Rough figures, taken from calculations and perturbed at random

formula & symmetry & case & method & remark & energy of the +5/+3 transition below the conduction band bottom [eV] \\
\hline
monoclinic HfO2 & P21/c & S on the O site paired with a Li_i interstitial & approximate HSE06 & S_O–Li_i(+5) may not be converged; a level of S_O–Li_i may be missing & 4.91 \\